The (011̄8) surface of rhombohedral Mn₃Y₃S₈ (R3̄m) was studied in ML-r2SCAN+rVV10, where its electron work function equals 5.1 eV.
The (010) surface of monoclinic MgLiAsS₃ (Cc) was studied in ML-r2SCAN+rVV10, where its ionisation energy equals 5.8 eV.
orthorhombic BaCoMo (Pnma) was studied in ML-r2SCAN, quasi-harmonic to first order, where its mean linear thermal expansion coefficient at room temperature from r2SCAN equals 13 ppm/°C.
The (001) surface of tetragonal WMo₂O₆ (P4₂/mnm) (from the bulk band edges) was studied in ML-DFT-HSE06, where its ionisation energy equals 4.0 eV.
Within ML-DFT-r2SCAN, the (0001) surface of trigonal PdNi₂MnTi₈ (P3̄) is found to have an E_surf of 2.0 J/m².
Within ML-r2SCAN+rVV10, triclinic Tc₃SCl₇ (P1) is found to have a predicted band gap of 1.2 eV.
Within ML-DFT-r2SCAN, monoclinic GdLa₂Cs₃O₆ (C2/m) is found to have a conduction-band effective mass of 0.6 m_e.
The (331) surface of cubic PdCoMn₂ (Fm3̄m) was studied in ML-DFT-PBEsol, where its electron work function equals 4.4 eV.